Estimated by a model fitted to DFT

cubic ScSb (100) covered by body-centered cubic Li (111) was studied in ML-r2SCAN+rVV10, where its ideal work of separation (W<sub>sep</sub>) equals 1.3 J m⁻².

Within ML-r2SCAN+rVV10, cubic FeSi (100) covered by hexagonal Dy (0001) (remark: this method failed a lab check: work of separation) is found to have an ideal work of separation (W<sub>sep</sub>) of 3.77 J m⁻².

Within ML-r2SCAN+rVV10, P4/mmm TiAlN2(001) [rock salt (100)] on I41/amd CaCrO4(101) (remark: this method failed a lab check: work of separation) is found to have an ideal work of separation (W<sub>sep</sub>) of 2.5 J m⁻².

Within ML-r2SCAN+rVV10, P4/mmm CoPt(101) on Pm-3m Cu3Au(111) is found to have an ideal work of separation (W<sub>sep</sub>) of 3.64 J m⁻².

Within ML-r2SCAN+rVV10, tetragonal AgInS<sub>2</sub> (101) covered by matlockite-type BaHCl (001) is found to have an ideal work of separation (W<sub>sep</sub>) of 0.32 J m⁻².

Within ML-r2SCAN+rVV10, rhombohedral KLaTe<sub>2</sub> (0001) covered by B2 NdHg (111) (remark: this method failed a lab check: work of separation) is found to have an ideal work of separation (W<sub>sep</sub>) of 0.54 J m⁻².

cubic HgF<sub>2</sub> (110) covered by orthorhombic Na<sub>2</sub>PtO<sub>2</sub> (010) was studied in ML-r2SCAN+rVV10, where its ideal work of separation (W<sub>sep</sub>) equals 1.71 J m⁻².

P-3m1 TiTe2(0001) on I4/mmm KrF2(101) was studied in ML-r2SCAN+rVV10 (remark: this method failed a lab check: work of separation), where its ideal work of separation (W<sub>sep</sub>) equals 0.42 J m⁻².

double perovskite Ca<sub>3</sub>WO<sub>6</sub> (010) covered by cubic NiAl (110) was studied in ML-r2SCAN+rVV10 (remark: this method failed a lab check: work of separation), where its ideal work of separation (W<sub>sep</sub>) equals 1.37 J m⁻².

Within ML-r2SCAN+rVV10, full-Heusler Co<sub>2</sub>FeAl (110) covered by cubic RuAl (110) is found to have an ideal work of separation (W<sub>sep</sub>) of 4.17 J m⁻².

Within ML-r2SCAN+rVV10, hexagonal MnTe (10-12) covered by orthorhombic Ca<sub>2</sub>Sn (001) is found to have an ideal work of separation (W<sub>sep</sub>) of 1.16 J m⁻².

Within ML-r2SCAN+rVV10, tetragonal TaRu (101) covered by body-centered cubic Ta (100) is found to have an ideal work of separation (W<sub>sep</sub>) of 4.43 J m⁻².